Estimated by a model fitted to DFT

When Si migration by the interstitial mechanism in Al2O3 (space group R-3c) (corundum, charge -2) is calculated with ML-estimated r²SCAN, the migration barrier is 1.97 eV. When the Cd–Sr complex (Cd_Hf–Sr_Hf) in monoclinic hafnium(IV) oxide is calculated with ML-estimated HSE06, the binding energy (positive if they attract) (between neutral defects) is 1.06 eV. When the Bi–K complex (Bi_Si–K_i) in 4H-carborundum is calculated with ML-estimated HSE06, the binding energy (positive if they attract) (Fermi level at the conduction band's bottom) is 0.73 eV. We ran ML-estimated HSE06 on the Te–N complex (Te_O–N_i) in A-lanthanum sesquioxide (remark: shallow levels aren't counted) and found that its transition level below conduction band (+4/+3) is 3.95 eV. When Ge on Ga's site next to interstitial Ga in wurtzite GaN (space group P63mc) is calculated with estimated HSE06 (remark: shallow levels aren't counted), the transition level above valence band (+2/0) is 2.9 eV. We ran surrogate HSE06 on the Zn–Fe complex (Zn_Si–Fe_i) in diamond cubic elemental silicon and found that its binding energy (positive if they attract) (Zn_Si(0) + Fe_i(+1) → Zn_Si–Fe_i(+1)) is 1.14 eV. We ran estimated HSE06 on La on Al's site next to Mn on Al's site in wurtzite AlN (space group P63mc) and found that its binding energy (positive if they attract) (between neutral defects) is 0.36 eV. We ran estimated HSE06 on Mg on Zr's site next to interstitial Li in monoclinic ZrO2 (space group P21/c) and found that its binding energy (positive if they attract) (between neutral defects) is 4.15 eV. We ran surrogate r²SCAN on Co migration by the interstitial mechanism in Ga2O3 (space group C2/m) (β-phase, charge +2) and found that its migration barrier is 0.3 eV. We ran ML-estimated HSE06 on the Y–vacancy complex (Y_B–Vac_N) in h-boron nitride (space group No. 194) and found that its binding energy (positive if they attract) (Y_B(0) + v_N(0) → Y_B–v_N(0)) is 3.96 eV.